ML-r2SCAN+rVV10 predicts that monolayer ZrSe3 on Sc(10-10) has a unrelaxed work of separation of 5.63 J/m².

ML-r2SCAN+rVV10 gives the 1L-TiS3/WSi2(110) interface a unrelaxed work of separation of 1.90 J/m².

ML-r2SCAN+rVV10 predicts that the 1L-GaS/Pb(100) interface has a unrelaxed work of separation of 0.25 J/m².

ML-r2SCAN+rVV10 predicts that the 1L-WSe2/Au(110) interface has a unrelaxed work of separation of 0.75 J/m².

ML-r2SCAN+rVV10 predicts that the 1L-ZrS2/Mo(110) interface has a unrelaxed work of separation of 2.50 J/m².

ML-r2SCAN+rVV10 predicts that the 1L-Sb2Te3/Bi(01-12) interface has a unrelaxed work of separation of 0.36 J/m².

ML-r2SCAN+rVV10 gives the 1L-BiOI/As(0001) interface a unrelaxed work of separation of 0.23 J/m².

ML-r2SCAN+rVV10 predicts that the 1L-α-In2Se3 (octahedral In down)/Zn(10-10) interface has a unrelaxed work of separation of 0.52 J/m².

ML-r2SCAN+rVV10 gives the 1L-GeS/Pd(110) interface a unrelaxed work of separation of 3.46 J/m².

ML-r2SCAN+rVV10 predicts that monolayer BiOI on Ta(110) has a unrelaxed work of separation of 0.82 J/m².

ML-r2SCAN+rVV10 predicts that the 1L-SnO/Au(110) interface has a unrelaxed work of separation of 1.25 J/m².

ML-r2SCAN+rVV10 gives monolayer SnS2 on TaS2 a unrelaxed work of separation of 0.24 J/m².

ML-r2SCAN+rVV10 gives the 1L-SnSe2/Pd(111) interface a unrelaxed work of separation of 2.02 J/m².

ML-r2SCAN+rVV10 predicts that the 1L-ZrS3/Nb2CS2 interface has a unrelaxed work of separation of 0.29 J/m².

ML-r2SCAN+rVV10 predicts that the 1L-SnS2/ZrC(100) interface has a unrelaxed work of separation of 0.92 J/m².

ML-r2SCAN+rVV10 predicts that the 1L-PtTe2/Ru(10-11) interface has a unrelaxed work of separation of 2.10 J/m².